SrCuCrF6 (space group P2_12_12_1) | ML-DFT-HSE06 | optical permittivity ε_opt 2.47
ZnRh2SnO6 (space group P-3m1) | ML-DFT-HSE06 | optical permittivity ε_opt 5.31
SnGe4Te4Se (space group R3m) | ML-DFT-HSE06 | optical permittivity ε_opt 30.1
NaCdP (space group P4/nmm) | ML-DFT-r2SCAN | r2SCAN-calculated ε_inf 8.9
KAcAu2S5 (space group P-1) | ML-DFT-r2SCAN | r2SCAN-calculated ε_inf 6.39
Li2ZnSiO4 (lithium zinc silicate) (space group P1) | ML-DFT-r2SCAN | r2SCAN-calculated ε_inf 2.85
Zn3AsTe2 (space group P1) | ML-DFT-r2SCAN | r2SCAN-calculated ε_inf 9.9
CaCuSe2 (space group P2_1/c) | ML-r²SCAN and r²SCAN+rVV10 | optical permittivity ε_opt 9.8
Mg16Nb8Al7GaO48 (space group P-1) | ML-DFT-r2SCAN | optical permittivity ε_opt 3.94
Lu2Si2O7 (lutetium pyrosilicate) (space group P4_32_12) | ML-DFT-HSE06 | optical permittivity ε_opt 3.14
Na3UPu2S6 (space group C2/m) | ML-DFT-r2SCAN | r2SCAN-calculated ε_inf 8.01
Ba4Sb4Se11 (space group Pnnm) | ML-r²SCAN and r²SCAN+rVV10 | optical permittivity ε_opt 9.1
C14H8CuBr4N4O4 (space group P-1) | ML-DFT-HSE06 | optical permittivity ε_opt 3.08
KEuPS4 (space group Pnma) | ML-DFT-r2SCAN | optical permittivity ε_opt 4.56
SrEu(CN2)Br2 (space group Cm) | ML-DFT-r2SCAN | r2SCAN-calculated ε_inf 3.63
LiScSe2 (space group Pnma) | ML-r²SCANh | optical permittivity ε_opt 6.16